{"compound": "Sr₆Y₂CoRhO₁₂", "space_group": "C2/m", "system": "for T = 300 K", "method": "ML-r2SCAN+U", "isotopically pure lattice thermal conductivity [W/(m K)]": 3.6}
{"compound": "Ca6Y2Cd3H4Se10", "space_group": "P42nm", "method": "ML-r2SCAN+rVV10", "mean lattice thermal conductivity with one isotope of each element at 300 K by the Boltzmann equation in r2SCAN [W/(m K)]": 2.23}
{"compound": "Ra2CdMoO6", "space_group": "Fm-3m", "system": "at 300 K", "method": "ML-r2SCAN", "isotopically pure lattice thermal conductivity [W/(m K)]": 3.11}
{"compound": "CuSbS3", "space_group": "R-3", "system": "at 300 K", "method": "ML-r2SCAN+rVV10", "isotopically pure lattice thermal conductivity [W/(m K)]": 12.8}
{"compound": "TaCoSn", "space_group": "F4̄3m", "system": "temperature: 300", "method": "ML-r2SCAN+rVV10", "mean lattice thermal conductivity with one isotope of each element at 300 K by the Boltzmann equation in r2SCAN [W/(m K)]": 25.5}
{"compound": "CsRbTe₂As₂", "space_group": "R3m", "system": "temperature: 300", "method": "ML-r2SCAN+rVV10", "mean lattice thermal conductivity with one isotope of each element at 300 K by the Boltzmann equation in r2SCAN [W/(m K)]": 0.44}
{"compound": "SbN", "space_group": "F4̄3m", "method": "ML-r2SCAN", "mean lattice thermal conductivity with one isotope of each element at 300 K by the Boltzmann equation in r2SCAN [W/(m K)]": 19.6}
{"compound": "YScOS₂", "space_group": "P4/nmm", "system": "for T = 300 K", "method": "ML-r2SCAN", "isotopically pure lattice thermal conductivity [W/(m K)]": 8.0}
{"compound": "LaBi₃Te₆", "space_group": "C2/m", "system": "for T = 300 K", "method": "ML-r2SCAN+rVV10", "isotopically pure lattice thermal conductivity [W/(m K)]": 1.15}
{"compound": "Li₂Cu₂Te₂Se₃S₃", "space_group": "Cc", "method": "ML-r2SCAN+rVV10", "mean lattice thermal conductivity with one isotope of each element at 300 K by the Boltzmann equation in r2SCAN [W/(m K)]": 1.12}
{"compound": "NaTiFe₂O₆", "space_group": "P1̄", "system": "for T = 300 K", "method": "ML-r2SCAN+U", "isotopically pure lattice thermal conductivity [W/(m K)]": 4.3}
{"compound": "LaIrO₄", "space_group": "P2₁/c", "system": "for T = 300 K", "method": "ML-r2SCAN", "isotopically pure lattice thermal conductivity [W/(m K)]": 4.4}
{"compound": "Ba₃Li₄Zn₂Si₂P₈", "space_group": "I4̄2d", "method": "ML-r2SCAN", "mean lattice thermal conductivity with one isotope of each element at 300 K by the Boltzmann equation in r2SCAN [W/(m K)]": 2.21}
{"compound": "K₂NpSe₃", "space_group": "C2/m", "system": "for T = 300 K", "method": "ML-r2SCAN+rVV10", "isotopically pure lattice thermal conductivity [W/(m K)]": 2.18}
{"compound": "CoRuO4", "space_group": "P-3m1", "system": "at 300 K", "method": "ML-r2SCAN+U", "isotopically pure lattice thermal conductivity [W/(m K)]": 24.5}
{"compound": "CdNiPt3O8", "space_group": "R-3m", "system": "at 300 K", "method": "ML-r2SCAN+U", "isotopically pure lattice thermal conductivity [W/(m K)]": 21.1}
{"compound": "PdGaTeO₆", "space_group": "C2/c", "system": "for T = 300 K", "method": "ML-r2SCAN", "isotopically pure lattice thermal conductivity [W/(m K)]": 12.6}
{"compound": "MgCd3Te4", "space_group": "P-43m", "system": "temperature: 300", "method": "ML-r2SCAN", "mean lattice thermal conductivity with one isotope of each element at 300 K by the Boltzmann equation in r2SCAN [W/(m K)]": 4.7}
{"compound": "Mg2Nb2ZnS2O6", "space_group": "P21/m", "system": "at 300 K", "method": "ML-r2SCAN+U", "isotopically pure lattice thermal conductivity [W/(m K)]": 5.9}
{"compound": "LaIn3S6", "space_group": "P21/m", "system": "at 300 K", "method": "ML-r2SCAN+rVV10", "isotopically pure lattice thermal conductivity [W/(m K)]": 1.49}
{"compound": "Cd₃SiO₅", "space_group": "P4̄3m", "method": "ML-r2SCAN", "mean lattice thermal conductivity with one isotope of each element at 300 K by the Boltzmann equation in r2SCAN [W/(m K)]": 2.71}
{"compound": "LaS2", "space_group": "Pnma", "system": "at 300 K", "method": "ML-r2SCAN", "isotopically pure lattice thermal conductivity [W/(m K)]": 2.79}
{"compound": "CuAlP2S6", "space_group": "P21", "system": "temperature: 300", "method": "ML-r2SCAN+rVV10", "mean lattice thermal conductivity with one isotope of each element at 300 K by the Boltzmann equation in r2SCAN [W/(m K)]": 3.7}
{"compound": "FeGaF6", "space_group": "P-1", "system": "at 300 K", "method": "ML-r2SCAN+U", "isotopically pure lattice thermal conductivity [W/(m K)]": 7.0}
{"compound": "Cs2GeS4", "space_group": "C2/m", "system": "at 300 K", "method": "ML-r2SCAN+rVV10", "isotopically pure lattice thermal conductivity [W/(m K)]": 0.74}
{"compound": "Th₃Ni₃Bi₄", "space_group": "I4̄3d", "system": "temperature: 300", "method": "ML-r2SCAN", "mean lattice thermal conductivity with one isotope of each element at 300 K by the Boltzmann equation in r2SCAN [W/(m K)]": 3.01}
{"compound": "SrNb₂O₆", "space_group": "C222₁", "system": "for T = 300 K", "method": "ML-r2SCAN", "isotopically pure lattice thermal conductivity [W/(m K)]": 2.56}
{"compound": "SmHfZr₄GeNbSe₁₆", "space_group": "P222₁", "system": "temperature: 300", "method": "ML-r2SCAN", "mean lattice thermal conductivity with one isotope of each element at 300 K by the Boltzmann equation in r2SCAN [W/(m K)]": 1.08}
{"compound": "KNaGdTaO₅", "space_group": "P4/nmm", "system": "for T = 300 K", "method": "ML-r2SCAN", "isotopically pure lattice thermal conductivity [W/(m K)]": 2.58}
{"compound": "Bi₂MgS₄", "space_group": "C2/m", "system": "for T = 300 K", "method": "ML-r2SCAN", "isotopically pure lattice thermal conductivity [W/(m K)]": 1.94}
{"compound": "Pb₃TeO₆", "space_group": "C2/m", "method": "ML-r2SCAN", "mean lattice thermal conductivity with one isotope of each element at 300 K by the Boltzmann equation in r2SCAN [W/(m K)]": 1.13}
{"compound": "PmNd₂Sc₃O₉", "space_group": "Pc", "system": "for T = 300 K", "method": "ML-r2SCAN", "isotopically pure lattice thermal conductivity [W/(m K)]": 2.80}